Estimates from a network trained on simulations:

crystal & symmetry & system & theory & remark & result \\
\hline
Re(0001)/B$_2$O$_3$(01−11) (trigonal boria type) & - & - & ML-r²SCAN+rVV10 & this method failed a lab check & work of separation 0.62 J/m² \\
Ta4GeAs & Cmcm & (110) surface & ML-r2SCAN meta-GGA & - & work function 4.07 eV \\
amorphous 84.4BaO·9.8Al$_2$O$_3$·5.8Y$_2$O$_3$ & - & - & ML-r²SCAN+rVV10 & a learned potential made the glass & formation energy -3.08 eV/atom \\
Sb$_2$Te$_3$ & P6$_3$mc & - & ML-r²SCAN+rVV10 & - & mean electron effective mass 0.192 electron masses \\
interface of MgSe$_{0.6875}$S$_{0.3125}$ with In$_{0.25}$Al$_{0.75}$As$_{0.75}$Sb$_{0.25}$, strained to InAs (001) & - & - & ML-HSE06 + SOC & this method failed a lab check & electron barrier from the first layer into the second -0.18 eV \\
amorphous 76.5SiO$_2$·13.6P$_2$O$_5$·9.9B$_2$O$_3$ & - & - & ML-r²SCAN+rVV10 & a learned potential made the glass & Young's modulus 54 GPa \\
HfN/AlGaN$_2$(000-1) Schottky junction & - & - & ML-r2SCAN meta-GGA & - & interface energy 0.15 J/m² \\
Ca$_2$PrSi$_4$ & Immm & - & ML-r2SCAN meta-GGA & - & formation energy -0.63 eV per atom \\
interface of Al$_{0.9375}$Ga$_{0.0625}$As$_{0.5625}$P$_{0.4375}$ with In$_{0.1875}$Al$_{0.5}$Ga$_{0.3125}$As, strained to GaAs (110) & - & - & ML-HSE06 + SOC & this method failed a lab check & electron barrier from the first layer into the second 0.23 eV \\
Ca7Y7Ti7Al7Bi2O45 & P21/c & (011) surface & ML-r2SCAN meta-GGA & - & surface energy 1.39 J/m² \\
BaHg$_3$As$_6$O$_{18}$I$_2$ & P-1 & - & ML-r²SCAN+rVV10 & - & shear modulus 20.8 GPa \\
amorphous Zr$_{0.58}$La$_{0.42}$O$_{1.51}$N$_{0.187}$ & - & - & ML-r²SCAN+rVV10 & a learned potential made the glass & Young's modulus 106 GPa \\
Ra$_2$PtTiO$_6$ & I4/m & - & ML-HSE06 hybrid DFT & - & electronic permittivity 5.67 \\
KNaHgTe & F-43m & - & ML-HSE06 hybrid DFT & - & predicted band gap 2.01 eV \\
C$_2$H$_4$BrN$_3$ & R3m & - & ML-HSE06 with spin-orbit coupling where it matters, averaged at 300 K, over all directions & - & mean hole mass in HSE06 3.9 mₑ \\
CaZnS2 & P63mc & Sb on S's site & an ML model of the study of a defect (r²SCAN, against HSE06's band edges) & further charges may be stable & defect's formation energy in mid-gap, under the growth that favours it 1.45 eV \\
F-43m AlAs(110) on Pm-3m BaSnO3(110), fit 3 & - & - & ML-r²SCAN+rVV10 with HSE06 band edges & - & valence offset (film less substrate) 2.77 eV \\
HfZrO$_2$S$_2$ & Pmma & (001) face & ML-r2SCAN meta-GGA & - & ionization potential 7.04 eV \\
BaMg4ZnO6 & C2/c & interstitial O & ML-r²SCAN with HSE06 band edges & further charges may be stable & transition level above valence band (0/-1) 2.42 eV \\
CaHCl bilayer & - & - & ML-r²SCAN+rVV10 & this method failed a lab check & work of separation 0.363 J/m² \\
Cd$_2$Ge$_2$AsP$_3$ & Pc & - & ML-G0W0 with spin-orbit coupling & - & predicted band gap 1.39 eV \\
amorphous Sb$_{87}$Te$_{13}$ & - & - & ML-r²SCAN+D3 & a learned potential made the glass & predicted gap without tail states 0.96 eV \\
Y$_2$InGa$_9$O$_{18}$ & P1 & - & ML-r²SCANh & - & electronic permittivity 3.66 \\
ulexite (NaCaB$_5$O$_6$(OH)$_6$·5H$_2$O) & - & - & ML-r²SCAN+rVV10 & - & shear modulus 20.5 GPa \\
Fm-3m BaS(100) on I41/amd CaCrO4(110) & - & - & ML-r²SCAN+rVV10 & this method failed a lab check & work of separation 0.43 J/m² \\
SmGaSb$_2$ & C222$_1$ & (110) face & ML-RPBE & - & adsorption energy of H by RPBE 0.04 eV \\
amorphous 66.7HfO$_2$·33.3Nb$_2$O$_5$ & - & - & ML-r²SCAN+rVV10 & a learned potential made the glass & density 6.64 g/cm³ \\
amorphous Al$_2$O$_3$ with a crystalline Mo$_3$Sc metal gate, with 7 interfacial O atoms per nm² & - & - & ML-r2SCAN meta-GGA & a learned potential made the glass & unrelaxed work of separation 2.66 J/m² \\
interface of Al$_{0.125}$Ga$_{0.875}$As$_{0.625}$P$_{0.375}$ with Ga$_{0.0625}$Al$_{0.9375}$As, strained to GaAs (001) & - & - & ML-HSE06 + SOC & this method failed a lab check & hole barrier from the first layer into the second 0.36 eV \\
tetragonal Bi$_2$O$_2$Se(112)/orthorhombic BaB$_2$Se$_6$(001) heterointerface & - & - & ML-r²SCAN+rVV10 with HSE06 band edges & - & valence offset (film less substrate) 0.71 eV \\
Y$_8$Ge$_3$CTe$_4$ & R-3m & - & ML-r²SCAN+rVV10 & - & formation energy -1.30 eV per atom \\
CoAs(PO4)F & P-1 & - & ML-r²SCAN+U and HSE06 & - & electronic permittivity 2.84 \\